These calculated values have been blurred a little, so none is exact

crystal; system; method; remark; +1/-1 level, VBM-referenced [eV]
m-HfO2; Ta at a Hf site beside Mg on the Hf site; approximate HSE06; the host may rearrange around Mg_Hf–Ta_Hf(+1); 1.41